Surrogate-model predictions

film of cubic TiW(111) [bcc (111)] on monoclinic Ag2ZnSiS4(010) by ML-estimated r2SCAN+rVV10 (remark: this method failed a lab check: work of separation) → interfacial work of separation 2.34 J m-2
film of hexagonal Mo2GaC(10-10) on cubic PbTe(110) by ML-estimated r2SCAN+rVV10 (remark: this method failed a lab check: work of separation) → interfacial work of separation 0.81 J m-2